Surrogate-model predictions

compound & symmetry & case & method & result \\
\hline
SiC & F-43m & Cl interstitial with charge +3, 3C & surrogate r2SCAN & activation energy for migration 2.65 eV \\
monoclinic HfO2 & - & Li on Hf's site next to Ta on Hf's site & estimated HSE06 & complex binding energy with E_F at mid-gap 0.94 eV \\